A fitted model's guesses

With ML-DFT (r2SCAN), we obtain for Sc3Ni8Cu (R3m) an estimated electronic band gap of 0.00 eV.